# Values estimated by a neural network for real and hypothetical materials

P63/mmc Zr2N2S(10-10) on I41/a BaWO4(001) | ML-r2SCAN+rVV10 with HSE06 band edges | valence offset (film less substrate) 3.3 eV
Fm-3m NaCl(100) covered by F-43m SiC(110) | ML-r2SCAN+rVV10 with HSE06 band edges | valence offset (film less substrate) 2.7 eV